| Formula | Space group | System | Method | Remark | Result |
|---|---|---|---|---|---|
| monoclinic SrCaZn₂As₃ | C2/m | point defect Hᵢ | an ML model of the study of a defect (r2SCAN, against HSE06's band edges) | further charges may be stable | defect formation energy at mid-gap under the most favorable growth conditions 1.35 eV |
| TiRuTe | F-43m | Sb on Ti's site, in the growth that favours it most | ML-r2SCAN+rVV10 with HSE06 band edges | further charges may be stable | E_form (E_F at midgap) 1.17 eV |
| monoclinic BaSr₃Ca₂As₄ | Pm | point defect Caᵢ, in the growth that favours it most | ML-r2SCAN+rVV10 with HSE06 band edges | further charges may be stable | E_form (E_F at midgap) 0.91 eV |
| Bi2WO6 | Pca21 | Nb on W's site, in the growth that favours it most | ML-r2SCAN with HSE06 band edges | further charges may be stable | E_form (E_F at midgap) 0.57 eV |
| rhombohedral In₃GaAgAu₃S₈ | R-3m | point defect N_S, in the growth that favours it most | ML-r2SCAN with HSE06 band edges | further charges may be stable | E_form (E_F at midgap) 3.37 eV |
| triclinic YSbO₄ | P-1 | point defect Cl_O, in the growth that favours it most | ML-r2SCAN with HSE06 band edges | further charges may be stable | E_form (E_F at midgap) 1.40 eV |
| monoclinic CaSiO₃ | C2/c | point defect Hᵢ | an ML model of the study of a defect (r2SCAN, against HSE06's band edges) | further charges may be stable | defect formation energy at mid-gap under the most favorable growth conditions 1.10 eV |
| monoclinic Ge₂SiS₄ | P2₁/c | point defect Hᵢ, in the growth that favours it most | ML-r2SCAN+rVV10 with HSE06 band edges | further charges may be stable | E_form (E_F at midgap) 1.42 eV |
| Sb2Te3 | C2/m | interstitial Ni | an ML model of the study of a defect (r2SCAN+rVV10, against HSE06's band edges) | further charges may be stable | defect formation energy at mid-gap under the most favorable growth conditions 1.11 eV |
| orthorhombic Mg₂SnS₄ | Pnma | point defect Sn_Mg, in the growth that favours it most | ML-r2SCAN with HSE06 band edges | further charges may be stable | E_form (E_F at midgap) 0.54 eV |
| cubic ordered Mg₀.₂₅Cd₀.₇₅Te | P-43m | vanadium replacing Mg, in the growth that favours it most | ML-r2SCAN+rVV10 with HSE06 band edges | further charges may be stable | E_form (E_F at midgap) 1.07 eV |
| post-aragonite BaCO₃ | - | point defect Cuᵢ, in the growth that favours it most | ML-r2SCAN with HSE06 band edges | further charges may be stable | E_form (E_F at midgap) 3.45 eV |
| Cu2SiS3 | Cc | F on S's site, in the growth that favours it most | ML-r2SCAN with HSE06 band edges | further charges may be stable | E_form (E_F at midgap) 1.73 eV |
| monoclinic K₂PbSeS | P2₁/m | point defect S_K, in the growth that favours it most | ML-r2SCAN with HSE06 band edges | further charges may be stable | E_form (E_F at midgap) 1.33 eV |
| rhombohedral Ge₃N₄ | R3c | point defect N_Ge, in the growth that favours it most | ML-r2SCAN with HSE06 band edges | further charges may be stable | E_form (E_F at midgap) 7.26 eV |
| TmMoO4I | C2/m | Sb on O's site, in the growth that favours it most | ML-r2SCAN with HSE06 band edges | further charges may be stable | E_form (E_F at midgap) 3.77 eV |